# A fitted model's guesses for known or invented materials (not first-principles results)

Compound, Space group, Functional, Remark, Result
amorphous Al2O3 with a Mo3Ir overlayer, -, ML-r2SCAN, a learned potential made the glass, unrelaxed W_sep 2.38 J m⁻²
MoAs2O6, #15, ML-r2SCAN+U, -, heat of formation -1.55 eV atom⁻¹